Values estimated by a neural network for possibly hypothetical materials (not first-principles results):

crystal, functional, remark, reversible work of separation per unit interface area [J m⁻²]
bilayer V2Te, ML-r2SCAN+rVV10, this method failed a lab check, 0.42
Ta3TeCl7 (2L), ML-r2SCAN+rVV10, this method failed a lab check, 0.24
SnBi2Te4 (2L), ML-r2SCAN+rVV10, this method failed a lab check, 0.31
WS2 (2L), ML-r2SCAN+rVV10, this method failed a lab check, 0.34
CrCl(OH)2 homobilayer (parent space group 62), ML-r2SCAN+rVV10, this method failed a lab check, 0.64
SrCl2O4 (2L), ML-r2SCAN+rVV10, this method failed a lab check, 0.32
bilayer VFeTe2, ML-r2SCAN+rVV10, this method failed a lab check, 0.34
bilayer HgBi2O4, ML-r2SCAN+rVV10, this method failed a lab check, 0.50
bilayer WCu2Se4, ML-r2SCAN+rVV10, this method failed a lab check, 0.31
NbTe4Br (2L), ML-r2SCAN+rVV10, this method failed a lab check, 0.29
bilayer MnAs, ML-r2SCAN+rVV10, this method failed a lab check, 0.46
InGaS3 (2L), ML-r2SCAN+rVV10, this method failed a lab check, 0.26
MgAl2Se4 (2L), ML-r2SCAN+rVV10, this method failed a lab check, 0.23
RhI2 (2L), ML-r2SCAN+rVV10, this method failed a lab check, 0.27
LuOI (2L), ML-r2SCAN+rVV10, this method failed a lab check, 0.26
HfTe3 (2L), ML-r2SCAN+rVV10, this method failed a lab check, 0.38
TaCoS2 (2L), ML-r2SCAN+rVV10, this method failed a lab check, 0.39
Sb2PO5(OH) (2L), ML-r2SCAN+rVV10, this method failed a lab check, 0.32
bilayer ZrTe2, ML-r2SCAN+rVV10, this method failed a lab check, 0.32
CrAgP2Se6 (2L), ML-r2SCAN+rVV10, this method failed a lab check, 0.26
VSnTe5 (2L), ML-r2SCAN+rVV10, this method failed a lab check, 0.35
AgON2H3 (2L), ML-r2SCAN+rVV10, this method failed a lab check, 0.42
bilayer Hf5P2S4, ML-r2SCAN+rVV10, this method failed a lab check, 0.39
Mo6LiS6 (2L), ML-r2SCAN+rVV10, this method failed a lab check, 0.36
PbBi2S4 (2L), ML-r2SCAN+rVV10, this method failed a lab check, 0.28
PdTeSe (2L), ML-r2SCAN+rVV10, this method failed a lab check, 0.60
CuC2Se2O6F6 (2L), ML-r2SCAN+rVV10, this method failed a lab check, 0.20
bilayer TaOsTe4, ML-r2SCAN+rVV10, this method failed a lab check, 0.36
MnGeCl (2L), ML-r2SCAN+rVV10, this method failed a lab check, 0.30
bilayer Th4Co2NiSe12, ML-r2SCAN+rVV10, this method failed a lab check, 0.36
LaI2 (2L), ML-r2SCAN+rVV10, this method failed a lab check, 0.21
CdTe2 (2L), ML-r2SCAN+rVV10, this method failed a lab check, 0.37